ML estimates for known or invented materials (not calculations)

With ML-r2SCAN+rVV10 with HSE06 band edges, we obtain for monolayer PtTe2 on Au(100) (remark: this method failed a lab check) an n-SBH of 0.8 eV.